Q: What does ML-r²SCAN+rVV10 with HSE06 band edges give for Cmcm Pd$_{3}$Te$_{2}$(110) on I4/mmm Cs$_{2}$HgS$_{2}$(101) (remark: this method failed a lab check)?
A: The barrier height Φ$_{Bn}$ is 1.38 eV.

Q: What does ML-r²SCAN+rVV10 with HSE06 band edges give for P-6m2 WN(10-10) on R-3m BaNiF6(11-20) (remark: this method failed a lab check)?
A: The barrier height Φ$_{Bn}$ is 0.52 eV.